compound; symmetry; system; theory; mean electron mass [m_e]
Cs2SnI2Cl4; I4/mmm; -; ML-r2SCAN+rVV10; 0.5
Tl2Ga2Sb2O7; P-3m1, #164; -; ML-r2SCAN; 0.6
FrHBrCl; Pm, #6; -; ML-r2SCAN+rVV10; 0.4
Zr3O3N2; C2/c; carriers: electrons; ML-HSE06 with spin-orbit coupling where it matters, over all directions; 1.0
AgCuAsO4; I-4, #82; -; ML-r2SCAN; 8
GaGeAsSe; P3m1, #156; -; ML-r2SCAN+rVV10; 0.25
BeAl4NiPo8; I-4, #82; -; ML-r2SCAN+rVV10; 1.4
In2(SN4)3·5H2O; P-1, #2; -; ML-r2SCAN+rVV10; 1.5
Rb3HCl2; P-3m1, #164; -; ML-r2SCAN+rVV10; 0.6
RbNa3Tl4Si4S12; C2/m, #12; -; ML-r2SCAN+rVV10; 1.0
C2S; Pnma, #62; -; ML-HSE06 with spin-orbit coupling where it matters, over all directions; 0.5
Cd2SnBr6; C2/m; -; ML-r2SCAN+rVV10; 0.5